Machine-learning estimates, not calculations

* P42/mnm MoO2(101) covered by I4/mcm W5Si3(101): ML-estimated r2SCAN+rVV10 work of separation 3.2 J/m²
* Fm-3m Pb(111) on Cmcm HfSi2(010): ML-estimated r2SCAN+rVV10 work of separation 2 J/m²